{"compound": "Li11FeW7O28", "space_group": "Cm", "method": "ML-r2SCAN+U+rVV10", "mh* [m_e]": 12.5}
{"compound": "bismuth(0001)/rhombohedral perovskite-structured lanthanum aluminate (101̄4)", "method": "ML-r2SCAN+rVV10", "remark": "this method failed a lab check", "reversible work per unit area to separate the interface into two free surfaces [J/m^2]": 0.39}
{"compound": "BeSiAs₂", "space_group": "I4̄2d, No. 122", "method": "ML-r2SCAN", "high-frequency dielectric constant ε∞ (r2SCAN)": 9.6}
{"compound": "(213̄0) ZrNb₇Fe₁₂Co₇Sn₇ surface", "space_group": "P6₃/mmc, No. 194", "method": "ML-r2SCAN", "surface energy [J/m^2]": 2.05}